Properties predicted by machine learning for possibly hypothetical materials (not calculations):

- Al4HfIn5 [No. 123]: ML-r²SCAN atomisation energy per atom including spin-orbit effects 3.1 eV per atom
- CaNi2Sn6Pt3 [P6mm]: ML-r²SCAN atomisation energy per atom including spin-orbit effects 4.2 eV per atom
- CoPdMg [C2/m]: ML-r²SCAN atomisation energy per atom including spin-orbit effects 3.8 eV per atom
- Li2Y3Mg6InAu12 [No. 216]: ML-r²SCAN atomisation energy per atom including spin-orbit effects 3.7 eV per atom